A fitted model's guesses (not simulated directly)

crystal, symmetry, case, method, formation energy [eV]
Ti3In14Ag5Ge3, I41/amd, "neutral vacant Ag site (Va_Ag), Ag-rich", ML-r2SCAN meta-GGA, 0.29
Ba2Rh6O11, Pnnm, "neutral vacant Ba site (Va_Ba), Ba-rich", ML-r2SCAN meta-GGA, 6.55
CaMg2Zn6, P6/mmm, "neutral vacant Mg site (Va_Mg), Mg-rich", ML-r2SCAN meta-GGA, 1.17
Sn3InN, P4/mbm, "neutral vacant N site (Va_N), N-rich", ML-r2SCAN meta-GGA, 0.49
Y3V2Ge6Mo13, Cmcm, "neutral vacant Y site (Va_Y), Y-rich", ML-r2SCAN meta-GGA, 3.80
PrRuN, P4/mmm, "neutral N vacancy, N-rich", ML-r2SCAN meta-GGA, 2.98
LaNiIn4, Cmcm, "neutral vacant La site (Va_La), La-rich", ML-r2SCAN meta-GGA, 3.00
TiTaAl2, P4/mmm, "neutral vacant Ta site (Va_Ta), Ta-rich", ML-r2SCAN meta-GGA, 2.25
Y3Ti12In4Rh8Au7, P1, "neutral vacant Rh site (Va_Rh), Rh-rich", ML-r2SCAN meta-GGA, 2.48
AgZn2Ga3, Fddd, "neutral Ag vacancy, Ag-rich", ML-r2SCAN meta-GGA, 0.30
YTaCo2Sb2, Pmn21, "neutral Sb vacancy, Sb-rich", ML-r2SCAN+rVV10, 5.21
Nb2Be3Se8, Pbam, "neutral vacant Se site (Va_Se), Se-rich", ML-r2SCAN+rVV10, 2.48
CaYCo2N2, P-4m2, "neutral Y vacancy, Y-rich", ML-r2SCAN meta-GGA, 5.27
Gd2B5, P21/c, "neutral vacant B site (Va_B), B-rich", ML-r2SCAN meta-GGA, 2.28
BaNb2As2O11, P-1, "neutral O vacancy, O-rich", ML-r2SCAN meta-GGA, 1.98
CaBe2N2, I4/mcm, "neutral vacant N site (Va_N), N-rich", ML-r2SCAN meta-GGA, 5.00